Estimates for ideal, clean interfaces

Within ML-r²SCAN+rVV10, monoclinic Nb$_{2}$Se (100) covered by orthorhombic SrNbO$_{3}$ (100) is found to have a work of separation of 1.64 J m-2.

Within ML-r²SCAN+rVV10, orthorhombic antimony selenide (100) covered by cubic cesium lead bromide (110) is found to have a work of separation of 0.22 J m-2.